Surrogate-model predictions

Formula, Symmetry, System, Functional, Remark, Result
h-BN, P63/mmc, W-on-B substitution in the first coordination shell of the Ca-on-B substitution, ML-HSE06, shallow levels aren't counted, transition level above valence band (-1/-2) 5.44 eV
wurtzite GaN, P63mc, C_i interstitial beside the Ga vacancy, estimated HSE06, shallow levels aren't counted, transition level above valence band (0/-1) 1.81 eV
4H-SiC, -, nearest-neighbor pair of a C_i interstitial and gallium at a carbon site, ML-estimated HSE06, shallow levels aren't counted, thermodynamic +1/0 level above the valence band 1.93 eV
zincite (ZnO), -, first-neighbour pair formed by the Ga_Zn substitutional defect and a single As atom replacing O, ML-predicted HSE06, shallow levels aren't counted, ε(+1/0) referenced to the valence band edge 0.91 eV
zinc-blende GaAs, F-43m, one Ge atom in place of a host Ga atom next to one As atom in place of a host Ga atom, ML-HSE06, shallow levels aren't counted, thermodynamic charge transition level (+2/+1) from the valence band 0.52 eV
β-Ga2O3, C2/m, As_Ga-C_O complex, ML-HSE06, shallow levels aren't counted, position of the +2/+1 level above the VBM 2.45 eV
fluorite CaF2, -, nearest-neighbour configuration of Zn on the Ca sublattice and the Cu interstitial, ML-HSE06, shallow levels aren't counted, transition level for -1/-3 relative to the VBM 9.02 eV
HfO2, Pca21, Be_i interstitial next to interstitial Be, surrogate HSE06, shallow levels aren't counted, +4/+2 level relative to the VBM 3.87 eV
wurtzite AlN, P63mc, interstitial N with Li occupying one Al site as its nearest neighbour, ML-estimated HSE06, shallow levels aren't counted, thermodynamic charge transition level (-1/-2) from the valence band 3.77 eV
β-Si3N4, -, Na occupying one Si site in the first coordination shell of Si on the N sublattice, ML-HSE06, shallow levels aren't counted, +1/0 level relative to the VBM 1.95 eV
zinc-blende ZnS, -, Ba_Zn-Fe_i pair, estimated HSE06, shallow levels aren't counted, +1/0 charge-state transition energy above the VBM 2.19 eV
zinc-blende GaP, -, F on the P site beside Be at a Ga site, ML-predicted HSE06, shallow levels aren't counted, energy of the +1/0 transition above the valence band top 1.42 eV
diamond, -, complex of scandium at a carbon site and a carbon vacancy, estimated HSE06, shallow levels aren't counted, ε(+1/0) − E_V 0.57 eV
monoclinic ZrO2, P21/c, W-on-Zr substitution as a nearest neighbour of Sc substituting for Zr, surrogate HSE06, shallow levels aren't counted, position of the 0/-1 level above the VBM 3.74 eV
zinc-blende SiGe, F-43m, "complex of Sb replacing a Si atom and a F_i interstitial, an ordered alloy", ML-HSE06, shallow levels aren't counted, +2/0 charge-state transition energy above the VBM 0.01 eV
theta-Al2O3, -, H at an interstitial site immediately neighbouring the Cu_i defect, surrogate HSE06, shallow levels aren't counted, transition level above valence band (0/-2) 6.53 eV
α-Ge, -, sulfur in place of one germanium atom beside palladium in place of one germanium atom, surrogate HSE06, shallow levels aren't counted, ε(0/-1) above the valence band maximum 0.72 eV
HfZrO4, Pc, "first-neighbour pair formed by W occupying one Zr site and a vacancy left by a missing Hf atom, an ordered alloy", ML-HSE06, shallow levels aren't counted, transition level above valence band (+1/-2) 1.52 eV
cubic BAs, F-43m, K occupying one B site with an interstitial F atom as its nearest neighbour, ML-HSE06, shallow levels aren't counted, +1/-1 ionization level above the VBM 0.47 eV
zinc-blende InP, -, Sb-on-In substitution paired with B substituting for In at nearest-neighbour distance, estimated HSE06, shallow levels aren't counted, ε(+2/+1) above the valence band maximum 0.78 eV
bixbyite Y2O3, -, substitutional N on the O sublattice paired with N replacing an O atom, ML-estimated HSE06, shallow levels aren't counted, +1/0 level relative to the VBM 3 eV
2H-MoS2, P63/mmc, Re on Mo's site next to Ta on Mo's site, ML-estimated HSE06, shallow levels aren't counted, "0/-1 level, VBM-referenced 1.42 eV"
silicon, -, "Pt replacing a Si atom paired with an extra, interstitial Mn atom", ML-estimated HSE06, shallow levels aren't counted, thermodynamic charge transition level (+1/0) from the valence band 0.67 eV
hexagonal La2O3, -, S on O's site next to a vacancy of La, ML-predicted HSE06, shallow levels aren't counted, transition level above valence band (+1/-1) 2.6 eV
rutile TiO2, -, nearest-neighbor pair of a Cl atom at an interstitial site and substitutional S on the O sublattice, ML-estimated HSE06, shallow levels aren't counted, ε(+7/+5) referenced to the valence band edge 1.04 eV
bromellite (BeO), -, substitutional Sr on the Be site adjacent to a single Se atom replacing O, surrogate HSE06, shallow levels aren't counted, ε(+3/+2) above the valence band maximum 0.16 eV
cassiterite (SnO2), -, Ca occupying one Sn site adjacent to one Lu atom in place of a host Sn atom, ML-estimated HSE06, shallow levels aren't counted, "-2/-3 level, VBM-referenced 2.06 eV"
cubic CeO2, -, Ga occupying one Ce site immediately neighbouring Sn substituting for Ce, surrogate HSE06, shallow levels aren't counted, ε(0/-1) above the valence band maximum 0.87 eV
rhombohedral LaAlO3, -, interstitial F atom and substitutional Sn on the La site on neighbouring sites, ML-HSE06, shallow levels aren't counted, transition level above valence band (+1/0) 0.78 eV
bixbyite In2O3, Ia-3, Fe on In's site next to Zn on In's site, ML-predicted HSE06, shallow levels aren't counted, 0/-1 thermodynamic level (from VBM) 1.21 eV
quartz-type GeO2, -, nearest-neighbour configuration of Cl substituting for O and the Ge vacancy, ML-estimated HSE06, shallow levels aren't counted, ε(0/-1) − E_V 3.51 eV
CuAu-I ordered InGaAs2, P-4m2, "nearest-neighbour pair of Be on the Ga sublattice and a single Ni interstitial, an ordered alloy", ML-predicted HSE06, shallow levels aren't counted, energy of the +1/0 transition above the valence band top 0.35 eV